Rough figures, taken from calculations and perturbed at random

Within approximate HSE06, a complex of substitutional C on the N sublattice and interstitial O in beta-Si3N4 is found to have a +2/+1 charge-state transition energy above the VBM of -0.1 eV.

Cl at an O site beside C on the O site in α-Al2O3 was studied in approximate HSE06 (remark: the host may rearrange around C_O–Cl_O(+3)), where its thermodynamic charge transition level (+3/+1) from the valence band equals 2 eV.

B on Mg's site next to Na on Mg's site in rock-salt MgO was studied in approximate HSE06, where its -1/-2 level, VBM-referenced equals 6.38 eV.